Estimates, from a fitted model

Columns: ML-estimated elastic modulus [gigapascals]; ML-estimated highest zone-center phonon frequency [cm⁻¹]; ML-estimated thermal conductivity κ [W/mK]; ML-estimated volume per atom [Å³]; ML-estimated θ_D [kelvin]
Yb₀.₆₈Sc₁.₃₂Si₂O₇: 200 1100 5.1 11.90 589
NbC₀.₈₇₂₁N₀.₀₉₆₉: 450 690 31.8 11.22 691
N₀.₉O₀.₁: 10 2600 2.04 14.22 188
V₀.₉₇Mn₀.₀₃Ga₀.₈₈ intermetallic: 200 320 6.3 14.24 446
Si₂Bi₂O₇: 110 1000 2.25 13.88 362
lithium manganese antimonide (LiMnSb): 58 290 4.85 22.1 255
HoCuPt intermetallic: 110 200 32.3 18.05 226
Eu3NbO7: 180 790 1.49 13.74 395
chromium nitride (Cr₃N₂): 370 630 14.0 9.32 676
nickel silicide (Ni₅Si₄): 220 440 18.3 11.73 487
lanthanum chromium vanadium antimonide (LaCr₀.₈₇V₀.₁₃Sb₃): 80 230 5.3 24.9 222
Ta₀.₃₃Ti₀.₆₆V₀.₀₁Si₀.₇₅C₀.₂₅: 290 600 17.2 13.89 491
CaFe2: 90 280 15.1 17.24 329
Cr2Pt0.92Pd0.08C: 250 650 9.1 11.32 409
La2Si3N6: 230 1100 6.7 13.01 566
Nb₀.₄₁₃₆V₀.₀₈Ti₀.₀₂₆₄Ta₀.₄₈C: 490 700 24.8 10.93 653